LaAuSi in F-43m was studied in ML-r2SCAN (remark: without LO-TO splitting), where its highest optical phonon frequency at Γ equals 211 cm⁻¹. a film of cubic HoHg (100) on Y$_{2}$WO$_{6}$ (100) [P2/c], lattice match 2 was studied in ML-r2SCAN+rVV10 with HSE06 band edges (remark: this method failed a lab check; 4f levels left out), where its Schottky barrier Φ$_{n}$ equals 0.35 eV.